Machine-learning estimates, not calculations

1. monoclinic HfO2, first-neighbour pair formed by a single Co interstitial and the Y-on-Hf substitution: ML-estimated HSE06 binding energy (positive if they attract) (Y_Hf(-1) + Co_i(+3) → Y_Hf–Co_i(+2)) 0.94 eV
2. 4H-SiC, F-on-C substitution as a nearest neighbour of Pd substituting for C: ML-HSE06 Fermi-level-dependent binding energy at the valence band's top -0.77 eV